Estimates for ideal, clean interfaces

Crystal	Functional	Remark	Work of separation [J/m²]
P4/mbm Hf3Ge2(100) on Pmn21 Cu2ZnSiS4(010)	ML-predicted r2SCAN+rVV10	this method failed a lab check: work of separation	1.99
Pt3Te4 (0001) covered by PtTe2 (0001)	ML-predicted r2SCAN+rVV10	-	0.6
R3m NiS(11-20) on P-3m1 Ta2C(01-11)	ML-predicted r2SCAN+rVV10	-	3.12
Ta (110) covered by hexagonal La (0001)	ML-predicted r2SCAN+rVV10	-	2.85
MgSe (100) covered by Cr3C2 (001)	ML-predicted r2SCAN+rVV10	this method failed a lab check: work of separation	1.68
Fm-3m Ir(110) on Fm-3m Pt(110)	ML-predicted r2SCAN+rVV10	-	6.1
Rh (111) covered by YbSi2 (11-20)	ML-predicted r2SCAN+rVV10	-	3.97
Ru7B3 (11-20) covered by ScB12 (110)	ML-predicted r2SCAN+rVV10	-	4.89
NdSe (100) covered by Ti2N (110)	ML-predicted r2SCAN+rVV10	-	2.08
hexagonal Co (10-11) covered by CoB (001)	ML-predicted r2SCAN+rVV10	-	4.36
Mo (100) covered by Ni3Sn4 (100)	ML-predicted r2SCAN+rVV10	-	4.26
Ru (10-11) covered by YSi (010)	ML-predicted r2SCAN+rVV10	-	3.14
BaS (100) covered by Hf2Si (001)	ML-predicted r2SCAN+rVV10	this method failed a lab check: work of separation	1.28
CrO2 (100) covered by AuSn (10-10)	ML-predicted r2SCAN+rVV10	-	1.2
hexagonal Si3N4 (10-10) covered by Hf2Ge (211)	ML-predicted r2SCAN+rVV10	this method failed a lab check: work of separation	2.83
P21/c Co2Al9(101) on 6H SiC(0001)B	ML-predicted r2SCAN+rVV10	this method failed a lab check: work of separation	3.73
Mg (0001) covered by TiAl (001)	ML-predicted r2SCAN+rVV10	-	2.7
Zn (0001) deposited on C54-type TiSi2 (111)	ML-predicted r2SCAN+rVV10	this method has passed no lab check, and failed one on pairs that react	1.41
LaTe (100) covered by TaTe4 (110)	ML-predicted r2SCAN+rVV10	-	1.06
ZrN (100) covered by W2C (010)	ML-predicted r2SCAN+rVV10	-	3.18
Pd (100) covered by NiSb (0001)	ML-predicted r2SCAN+rVV10	-	3.68
I4/m Nb21S8(100) on P63/mmc TaS2(0001)	ML-predicted r2SCAN+rVV10	-	2.21
Mo2C (111) covered by Mo3Ga (100)	ML-predicted r2SCAN+rVV10	-	4.87
Pt2Si (112) covered by Cu3Al (100)	ML-predicted r2SCAN+rVV10	-	3.06
Pnma BaCu2Se2(001) on R-3c GaF3(0001)	ML-predicted r2SCAN+rVV10	-	1.2
AgTcO4 (112) covered by Mg2Sn (110)	ML-predicted r2SCAN+rVV10	-	1.72
P6222 TaGe2(0001) on Fm-3m ZrN(100)	ML-predicted r2SCAN+rVV10	-	2.22
Ru (0001) covered by NiB (111)	ML-predicted r2SCAN+rVV10	-	4.48
monoclinic Ga2O3 (100) covered by CuMnAs (100)	ML-predicted r2SCAN+rVV10	this method failed a lab check: work of separation	0.82
Y2C (0001) covered by TiH2 (112)	ML-predicted r2SCAN+rVV10	-	2.08
CuSe2 (101) covered by tetragonal YSi2 (001)	ML-predicted r2SCAN+rVV10	-	1.81
MnPt (001) covered by Pd (110)	ML-predicted r2SCAN+rVV10	-	4.36